Properties predicted by machine learning for possibly hypothetical materials:

When a Se-for-S substitution in orthorhombic AgCu2PS4 (Pmn2_1, orthorhombic) is calculated with ML-HSE06 (remark: further charges may be stable), the (1−/0) acceptor level above the valence band is 2.11 eV.

When antisite N on the Si sublattice in tetragonal BeSiN2 (I-42d, tetragonal) is calculated with ML-r2SCAN with HSE06 band edges (remark: further charges may be stable), the (1−/0) acceptor level above the valence band is 3.48 eV.